Estimates for ideal, clean interfaces

{"compound": "F-43m TbNiSb(100) on top of P4/nmm TmOI(001)", "method": "ML-r²SCAN+rVV10", "interfacial work of separation [J/m²]": 0.75}
{"compound": "AgMg(110)/SrMoO4(112) interface", "method": "ML-r²SCAN+rVV10", "remark": "this method failed a lab check: a work of adhesion's change between two substrates", "interfacial work of separation [J/m²]": 0.74}
{"compound": "Im-3m V(110) on top of Fm-3m NiSi2(110)", "method": "ML-r²SCAN+rVV10", "interfacial work of separation [J/m²]": 4.25}
{"compound": "F-43m NbFeSb(110) on C2/m AlWO4(20-1)", "method": "ML-r²SCAN+rVV10", "interfacial work of separation [J/m²]": 1.12}
{"compound": "Fddd TiGe2(001) on top of P6/mmm AlB2(0001)", "method": "ML-r²SCAN+rVV10", "interfacial work of separation [J/m²]": 2.94}
{"compound": "Fd-3m ZrMo2(110) on Cmce CoGe2(201)", "method": "ML-r²SCAN+rVV10", "interfacial work of separation [J/m²]": 3.88}
{"compound": "I4/mmm TiGa3(001) on top of Pm-3m LaAlO3(100)", "method": "ML-r²SCAN+rVV10", "remark": "this method failed a lab check: work of separation", "interfacial work of separation [J/m²]": 2.06}
{"compound": "Fd-3m YRh2(100) on top of Fm-3m ScS(100)", "method": "ML-r²SCAN+rVV10", "interfacial work of separation [J/m²]": 2.11}
{"compound": "Fm-3m Au(100) on top of P-3m1 CaMg2Bi2(0001)", "method": "ML-r²SCAN+rVV10", "remark": "this method failed a lab check: work of separation", "interfacial work of separation [J/m²]": 1.63}
{"compound": "Fm-3m LaH2(111) on I4122 CdAs2(100)", "method": "ML-r²SCAN+rVV10", "remark": "this method failed a lab check: work of separation", "interfacial work of separation [J/m²]": 1.44}
{"compound": "Fm-3m LaH2(110) on top of Pnma LaInO3(100)", "method": "ML-r²SCAN+rVV10", "remark": "this method failed a lab check: work of separation", "interfacial work of separation [J/m²]": 1.9}
{"compound": "Fm-3m ThN(111) on top of P3_121 IrGe4(10-11)", "method": "ML-r²SCAN+rVV10", "interfacial work of separation [J/m²]": 3.32}
{"compound": "P6_3/mmc Zn(0001) on top of P6_3/mmc Ti3Al(0001)", "method": "ML-r²SCAN+rVV10", "interfacial work of separation [J/m²]": 2.72}
{"compound": "Im-3m Fe(110) on top of Pbcn W2C(101)", "method": "ML-r²SCAN+rVV10", "interfacial work of separation [J/m²]": 4.43}
{"compound": "Fm-3m Au(110) on R-3m Ti8C5(0001)", "method": "ML-r²SCAN+rVV10", "interfacial work of separation [J/m²]": 4.06}
{"compound": "I-42d AgGaSe2(110) on top of Fm-3m NaH(100)", "method": "ML-r²SCAN+rVV10", "interfacial work of separation [J/m²]": 0.38}
{"compound": "I4/mmm MoSi2(001) on P3121 IrGe4(0001)", "method": "ML-r²SCAN+rVV10", "interfacial work of separation [J/m²]": 2.56}
{"compound": "Ga(010)/GaN(10−10) interface", "method": "ML-r²SCAN+rVV10", "remark": "this method failed its lab check", "interfacial work of separation [J/m²]": 1.97}
{"compound": "I-4 Ni3P(110) on top of Pm-3m Cu3Au(110)", "method": "ML-r²SCAN+rVV10", "interfacial work of separation [J/m²]": 2.78}
{"compound": "Pm-3n Nb3Pt(111) on Im-3m K(111)", "method": "ML-r²SCAN+rVV10", "interfacial work of separation [J/m²]": 1.2}
{"compound": "P6_3/mmc Ho(10-10) on top of P6_3/mmc Ti2AlN(0001)", "method": "ML-r²SCAN+rVV10", "interfacial work of separation [J/m²]": 3.26}
{"compound": "Fm-3m Al(110) on P4/nmm BiOI(001)", "method": "ML-r²SCAN+rVV10", "remark": "this method failed a lab check: work of separation", "interfacial work of separation [J/m²]": 0.34}
{"compound": "P-3m1 Ge2As2Te5(0001) on I4/mmm Ba2ZrS4(001)", "method": "ML-r²SCAN+rVV10", "interfacial work of separation [J/m²]": 0.39}
{"compound": "Pm-3m PdCu3(111) on Fm-3m PbSe(100)", "method": "ML-r²SCAN+rVV10", "remark": "this method failed a lab check: work of separation", "interfacial work of separation [J/m²]": 1.44}
{"compound": "Cmcm FeAl6(001) on top of Pm-3m VIr3(110)", "method": "ML-r²SCAN+rVV10", "interfacial work of separation [J/m²]": 5.57}
{"compound": "Pm-3m VRh3(100) on top of I4_1/a CaWO4(001)", "method": "ML-r²SCAN+rVV10", "remark": "this method failed a lab check: work of separation", "interfacial work of separation [J/m²]": 1.99}
{"compound": "Fm-3m Ag(100) on Fm-3m Cs2TeCl6(100)", "method": "ML-r²SCAN+rVV10", "remark": "this method failed a lab check: work of separation", "interfacial work of separation [J/m²]": 0.27}
{"compound": "In(101)/YVO4(100) interface", "method": "ML-r²SCAN+rVV10", "remark": "this method failed a lab check: a work of adhesion's change between two substrates", "interfacial work of separation [J/m²]": 0.48}
{"compound": "Pmmn Ag3Sn(001) on top of Fm-3m TaC(100)", "method": "ML-r²SCAN+rVV10", "interfacial work of separation [J/m²]": 1.44}
{"compound": "Im-3m Li(110) on top of F-43m ZnS(110)", "method": "ML-r²SCAN+rVV10", "remark": "this method failed a lab check: work of separation", "interfacial work of separation [J/m²]": 1.18}
{"compound": "Ce(001)/ε-TaN-structured TaN(10−11) interface", "method": "ML-r²SCAN+rVV10", "remark": "this method has passed no lab check, and failed one on pairs that react", "interfacial work of separation [J/m²]": 3.29}
{"compound": "Pbam Ca2SnO4(010) on top of R-3m Ba3As2O8(0001)", "method": "ML-r²SCAN+rVV10", "interfacial work of separation [J/m²]": 0.85}